Machine-learning estimates, not calculations

{"compound": "R-3m PtCoO2(0001) on Fm-3m InTe(110)", "method": "surrogate r2SCAN+rVV10", "work of separation W_sep [J/m²]": 3.2}
{"compound": "TiB2 (10-12) on a Pt (110) substrate", "method": "surrogate r2SCAN+rVV10", "work of separation W_sep [J/m²]": 5.3}
{"compound": "ZnGeP2 (110) on a Na2O (110) substrate", "method": "surrogate r2SCAN+rVV10", "work of separation W_sep [J/m²]": 1.5}
{"compound": "Nb (110) on a hexagonal La (0001) substrate", "method": "surrogate r2SCAN+rVV10", "work of separation W_sep [J/m²]": 2.7}
{"compound": "I4/mmm WSi2(001) on Fm-3m Au(100)", "method": "surrogate r2SCAN+rVV10", "work of separation W_sep [J/m²]": 2.9}
{"compound": "BaPd (111) on a TiB (001) substrate", "method": "surrogate r2SCAN+rVV10", "work of separation W_sep [J/m²]": 2.3}
{"compound": "Ni(001) on ZrC(001) (rock salt structure)", "method": "surrogate r2SCAN+rVV10", "remark": "this method has passed no lab check, and failed one on pairs that react", "work of separation W_sep [J/m²]": 3.3}
{"compound": "TiSi2 (010) [Cmcm] on a MgSb2O6 (001) substrate", "method": "surrogate r2SCAN+rVV10", "remark": "this method failed a lab check: work of separation", "work of separation W_sep [J/m²]": 3.9}
{"compound": "SiO2 (001) [P4_32_12] on a La2Sn2O7 (100) substrate", "method": "surrogate r2SCAN+rVV10", "work of separation W_sep [J/m²]": 3}
{"compound": "VH2 (111) on a CoGe (001) substrate", "method": "surrogate r2SCAN+rVV10", "work of separation W_sep [J/m²]": 2.9}
{"compound": "Cmc21 Ag2GeS3(100) on P21/m V2O5(001)", "method": "surrogate r2SCAN+rVV10", "work of separation W_sep [J/m²]": 0.2}
{"compound": "ZrSiSe (001) on a SrSnO3 (010) substrate", "method": "surrogate r2SCAN+rVV10", "remark": "this method failed a lab check: work of separation", "work of separation W_sep [J/m²]": 0.4}
{"compound": "CuSe2 (101) on a TaMoN (001) substrate", "method": "surrogate r2SCAN+rVV10", "work of separation W_sep [J/m²]": 1.4}
{"compound": "VN (100) on a PrScO3 (100) substrate", "method": "surrogate r2SCAN+rVV10", "remark": "this method failed a lab check: work of separation", "work of separation W_sep [J/m²]": 1.4}
{"compound": "PtTe2 (0001) on a Na2O (111) substrate", "method": "surrogate r2SCAN+rVV10", "remark": "this method failed a lab check: work of separation", "work of separation W_sep [J/m²]": 0.4}
{"compound": "Mo3Si (111) on a K2PdCl6 (111) substrate", "method": "surrogate r2SCAN+rVV10", "remark": "this method failed a lab check: work of separation", "work of separation W_sep [J/m²]": 2.2}
{"compound": "AlB2 (10-12) on a hexagonal Co (10-11) substrate", "method": "surrogate r2SCAN+rVV10", "work of separation W_sep [J/m²]": 3.6}
{"compound": "Au (110) on a LaGa2 (10-11) substrate", "method": "surrogate r2SCAN+rVV10", "work of separation W_sep [J/m²]": 2.6}
{"compound": "I4/m CsAgO(101) on I41/amd TiO2(101)", "method": "surrogate r2SCAN+rVV10", "work of separation W_sep [J/m²]": 0.5}
{"compound": "K (110) on a Bi2Te2S (0001) substrate", "method": "surrogate r2SCAN+rVV10", "remark": "this method failed a lab check: work of separation", "work of separation W_sep [J/m²]": 0.9}
{"compound": "V(110) on N-ended TaN(10−12) (tungsten carbide structure)", "method": "surrogate r2SCAN+rVV10", "remark": "this method has passed no lab check, and failed one on pairs that react", "work of separation W_sep [J/m²]": 4.4}
{"compound": "P213 FeSi(100) on R-3m BaNiF6(11-20)", "method": "surrogate r2SCAN+rVV10", "work of separation W_sep [J/m²]": 2.6}
{"compound": "HfGeTe4 (010) on an Ag2SO4 (011) substrate", "method": "surrogate r2SCAN+rVV10", "work of separation W_sep [J/m²]": 0.4}
{"compound": "Ce (001) on zircon-type HfSiO4 (100)", "method": "surrogate r2SCAN+rVV10", "remark": "this method failed a lab check: a work of adhesion's change between two substrates", "work of separation W_sep [J/m²]": 1.5}
{"compound": "Nb3Sn (100) on a Cu3TaS4 (100) substrate", "method": "surrogate r2SCAN+rVV10", "remark": "this method failed a lab check: work of separation", "work of separation W_sep [J/m²]": 1.8}
{"compound": "Mo (100) on a Na3As (0001) substrate", "method": "surrogate r2SCAN+rVV10", "remark": "this method failed a lab check: work of separation", "work of separation W_sep [J/m²]": 1.7}
{"compound": "Ti2N (110) on a Ba2ZrS4 (001) substrate", "method": "surrogate r2SCAN+rVV10", "remark": "this method failed a lab check: work of separation", "work of separation W_sep [J/m²]": 1.6}
{"compound": "TaIr3 (100) on a LaAsTe (001) substrate", "method": "surrogate r2SCAN+rVV10", "remark": "this method failed a lab check: work of separation", "work of separation W_sep [J/m²]": 2.3}
{"compound": "PdSi (011) on a VN (100) substrate", "method": "surrogate r2SCAN+rVV10", "work of separation W_sep [J/m²]": 1.7}
{"compound": "PrPt2 (111) on a HoTl (111) substrate", "method": "surrogate r2SCAN+rVV10", "work of separation W_sep [J/m²]": 3.4}
{"compound": "HfMo2 (100) on an Ir4Si5 (001) substrate", "method": "surrogate r2SCAN+rVV10", "work of separation W_sep [J/m²]": 4.5}
{"compound": "CoAl (100) on a ZnSe2 (100) substrate", "method": "surrogate r2SCAN+rVV10", "remark": "this method failed a lab check: work of separation", "work of separation W_sep [J/m²]": 3.4}